| Crystal | Functional | Result |
|---|---|---|
| tetragonal AuI(001)/tetragonal ZnGeP2(110) heterojunction | ML-r2SCAN+rVV10 with HSE06 band edges | hole barrier from AuI into ZnGeP2 0.3 eV |
| P63/mmc MnTe(0001) on C2/c Lu2SiO5(10-1) | ML-r2SCAN+rVV10 with HSE06 band edges | hole barrier from MnTe into Lu2SiO5 3.4 eV |
| cubic Rb2TeCl6(100)/rhombohedral CdCN2(01-12) heterojunction, coincidence cell 2 | ML-r2SCAN+rVV10 with HSE06 band edges | hole barrier from Rb2TeCl6 into CdCN2 -0.8 eV |
| β-TeO3(10-11)/GaSe(0001) (P63/mmc) heterojunction | ML-r2SCAN+rVV10 with HSE06 band edges | hole barrier from TeO3 into GaSe -2.8 eV |